# Estimates from a network trained on simulations (not first-principles results)

When Pm-3m FeCo(110) on I-43d Sc4C3(110) is calculated with ML-r²SCAN+rVV10 (remark: this method failed a lab check), the W_sep is 3.03 J m-2.
We ran ML-r²SCAN+rVV10 on cubic BaF2(110) deposited on cubic Ca3BiN(110) (remark: this method failed a lab check) and found that its W_sep is 0.82 J m-2.